Machine-learning estimates, not calculations

At the ML-estimated r2SCAN+rVV10 level, the Dy (10-11)/ZnGeN2 (100) interface (remark: this method failed a lab check: work of separation) shows a separation work of 3.22 J m-2.
At the ML-estimated r2SCAN+rVV10 level, the Ni (111)/Al-terminated aluminium diboride-structured AlB2 (0001) interface (remark: this method has passed no lab check, and failed one on pairs that react) shows an ideal work of separation (W_sep) of 4.76 J m-2.
According to ML-estimated r2SCAN+rVV10, I41md NbAs(001) on P63mc MoN(10-10) has a separation work of 3.72 J m-2.
At the ML-estimated r2SCAN+rVV10 level, F-43m BeTe(110) on F-43m BAs(110) shows a separation work of 0.68 J m-2.
According to ML-estimated r2SCAN+rVV10, the Cu (111)/In (110) interface has a separation work of 2.01 J m-2.
According to ML-estimated r2SCAN+rVV10, R-3m Bi2Te2Se(0001) on Fd-3m Bi2Sn2O7(110) has a separation work of 0.2 J m-2.
According to ML-estimated r2SCAN+rVV10, the monoclinic MoTe2 (001)/cubic C (100) interface (remark: this method failed a lab check: work of separation) has a separation work of 0.92 J m-2.
According to ML-estimated r2SCAN+rVV10, the MnPt (101)/In2Ge2O7 (110) interface (remark: this method failed a lab check: work of separation) has a separation work of 1.59 J m-2.
According to ML-estimated r2SCAN+rVV10, the ZrRh3 (110)/CoSn (10-10) interface has a separation work of 3.51 J m-2.
According to ML-estimated r2SCAN+rVV10, the AuSn4 (010)/PaAs2 (001) interface has a separation work of 0.96 J m-2.
According to ML-estimated r2SCAN+rVV10, P4/mmm CoPt(001) on R-3m KSmS2(0001) (remark: this method failed a lab check: work of separation) has a separation work of 0.45 J m-2.
According to ML-estimated r2SCAN+rVV10, AgMg(110) on Sr-ended SrSnO3(010) (orthorhombic perovskite structure) (remark: this method failed a lab check: a work of adhesion's change between two substrates) has an ideal work of separation (W_sep) of 1.04 J m-2.
According to ML-estimated r2SCAN+rVV10, the LaS (100)/YB2 (11-20) interface has a separation work of 1.52 J m-2.
At the ML-estimated r2SCAN+rVV10 level, the TaC (100)/ZrS2 (0001) interface (remark: this method failed a lab check: work of separation) shows a separation work of 0.96 J m-2.
At the ML-estimated r2SCAN+rVV10 level, the LiGa (100)/IrO2 (110) interface shows a separation work of 3.24 J m-2.
At the ML-estimated r2SCAN+rVV10 level, the Li2S (111)/SrSb2O6 (11-20) interface shows a separation work of 0.7 J m-2.